Machine-learning estimates, not calculations

{"compound": "3C-SiC", "system": "boron in place of one silicon atom paired with substitutional zinc on the carbon sublattice", "method": "ML-predicted HSE06", "reaction energy gain for B_Si(-1) + Zn_C(+1) → B_Si–Zn_C(0) [eV]": 2.2}
{"compound": "ZrO2", "space_group": "P21/c", "system": "Ca migration by the vacancy mechanism, monoclinic, on Zr's site, paired with a vacancy of Zr, charge -6", "method": "ML-estimated HSE06", "diffusion barrier [eV]": 2.52}